Neither calculated nor measured, every value below is a machine-learned model's estimate of what the named method would find. Some random noise has been added.

Entry for an interstitial Al atom at the Ga0.7La0.3O1.5/Si (100) interface (remark: an idealized interface; a learned potential made the glass): ML-r²SCAN interfacial dopant segregation energy = -3.2 eV.
The ML-r²SCAN value of the work of separation for the Au (111)/MoN-terminated MoN (11-20) stack with 5.4 atoms of H per square nanometre between the layers (remark: not checked against measurements) is about 1.0 J m-2.
For the segregation energy (best interface site versus semiconductor bulk, negative values favour pile-up) for the Al_i defect at the interface of V4As3 (relaxed from COD 1527137) on Si (111) (remark: an idealized interface), the ML-r²SCAN value is -2.1 eV.
The ML-HSE functional places the binding energy Eb (neutral pair from neutral constituents, energy released on pairing) for Sc on Sn's site next to interstitial S in rutile SnO2 (P42/mnm) at 1.5 eV.
The ML-r²SCAN value of the interface segregation energy (referenced to the dopant inside the semiconductor, negative if the best interface site attracts it) for the Sn-on-Si substitution at the junction of WGe2 and Si (110) (remark: an idealized interface) is -0.6 eV.
For the binding energy (positive = bound) for neutral defects of the Hf–Zr complex (Hf_Ge–Zr_Ge) in zinc-blende Si0.5Ge0.5 (F-43m, ordered alloy), ML-HSE yields about 0.5 eV.
For interstitial Na next to interstitial Pd in ceria (CeO2) (Fm-3m), the binding energy (positive if they attract) (between neutral defects) expected from ML-HSE is about 1.3 eV.
We report the ML-HSE neutral-interstitial binding energy for Ge containing the H_i defect attached to the dopant-decorated vacancy In4V as 1.1 eV.
For the binding energy (positive if they attract) (between neutral defects) for the (Mo_i + W_i) complex in AlAs, the ML-HSE value is 1.16 eV.
